Estimated by a model fitted to DFT

According to ML-estimated r2SCAN+rVV10, the Pnma hafnium monosilicide (210)/Fd-3m LaNi2(100) interface has an ideal work of separation of 3.04 J/m2. At the ML-estimated r2SCAN+rVV10 level, the Sn-terminated strontium stannate (010) (orthorhombic perovskite type)–molybdenum(110) interface (remark: this method failed a lab check: a work of adhesion's change between two substrates) shows an ideal work of separation of 3.01 J/m2. According to ML-estimated r2SCAN+rVV10, the P-31c Ti6O(0001)/I-42d silica(101) interface (remark: this method failed a lab check: work of separation) has an ideal work of separation of 3.47 J/m2. At the ML-estimated r2SCAN+rVV10 level, Fd-3m YNi2(111) on I4/mmm MoSi2(101) shows an ideal work of separation of 3.73 J/m2. According to ML-estimated r2SCAN+rVV10, the Fm-3m yttrium antimonide (100)/Fd-3m LaNi2(111) interface has an ideal work of separation of 1.47 J/m2. At the ML-estimated r2SCAN+rVV10 level, the I4/mmm titanium trialuminide (112)/R-3m PdCoO2(0001) interface shows an ideal work of separation of 5.88 J/m2. According to ML-estimated r2SCAN+rVV10, the P-6m2 niobium nitride (10-11)/P-3m1 AgScSe2(10-10) interface (remark: this method failed a lab check: work of separation) has an ideal work of separation of 2.23 J/m2. According to ML-estimated r2SCAN+rVV10, the F-43m zinc telluride (111)B/F-43m indium phosphide (111)A interface has an ideal work of separation of 1.55 J/m2. According to ML-estimated r2SCAN+rVV10, P42/n Zr3Ge(100) on Fd-3m HfMo2(100) has an ideal work of separation of 4.4 J/m2. According to ML-estimated r2SCAN+rVV10, the P4132 Mo3Al2C(100)/P21/m Nb2Se3(10-1) interface has an ideal work of separation of 1.66 J/m2. According to ML-estimated r2SCAN+rVV10, the P-6m2 LiPd(10-11)/Fm-3m Co2MnSi(110) interface has an ideal work of separation of 2.91 J/m2. At the ML-estimated r2SCAN+rVV10 level, Y(0001) on MgCO3(10−14) (calcite structure) (remark: this method failed a lab check: a work of adhesion's change between two substrates) shows an ideal work of separation of 0.82 J/m2. According to ML-estimated r2SCAN+rVV10, the P213 cobalt monosilicide (111)/P63/mmc tungsten disulfide (0001) interface (remark: this method failed a lab check: work of separation) has an ideal work of separation of 1.41 J/m2. At the ML-estimated r2SCAN+rVV10 level, the P42/mnm manganese(II) fluoride (100)/R-3c ferric oxide (01-12) interface shows an ideal work of separation of 1.15 J/m2. At the ML-estimated r2SCAN+rVV10 level, the Pm-3m BaMoO3(111)/Fd-3m cobalt aluminate (111) interface (remark: this method failed a lab check: work of separation) shows an ideal work of separation of 2.13 J/m2. At the ML-estimated r2SCAN+rVV10 level, the P63/mmc titanium(10-10)/P4mm barium titanate (100) interface (remark: this method failed a lab check: work of separation) shows an ideal work of separation of 3.34 J/m2. According to ML-estimated r2SCAN+rVV10, the Fm-3m rubidium fluoride (100)/Pm-3m cesium chloride (100) interface has an ideal work of separation of 0.25 J/m2. According to ML-estimated r2SCAN+rVV10, the C2/m tantalum diantimonide (001)/P63/mmc zirconium(10-11) interface has an ideal work of separation of 3.31 J/m2. According to ML-estimated r2SCAN+rVV10, the I4/mmm indium(001)/Pm-3m barium stannate (110) interface (remark: this method failed a lab check: work of separation) has an ideal work of separation of 1.09 J/m2. At the ML-estimated r2SCAN+rVV10 level, the Cmcm scandium monosilicide (010)/Fm-3m cesium hexachloroplatinate (111) interface (remark: this method failed a lab check: work of separation) shows an ideal work of separation of 1.28 J/m2. According to ML-estimated r2SCAN+rVV10, P63/mmc Zr(10-11) on I4/mcm Ta5Si3(110) has an ideal work of separation of 4.03 J/m2. According to ML-estimated r2SCAN+rVV10, the Ti-terminated Ti2AlN(0001) (211 MAX type)–indium(101) interface (remark: this method has passed no lab check, and failed one on pairs that react) has an ideal work of separation of 3.06 J/m2. According to ML-estimated r2SCAN+rVV10, P-3m1 ZrTe2(0001) on R32 Ni3S2(10-11) has an ideal work of separation of 0.54 J/m2. At the ML-estimated r2SCAN+rVV10 level, the Pm-3m MgPd(111)/Pnma iron carbide (010) interface shows an ideal work of separation of 2.89 J/m2.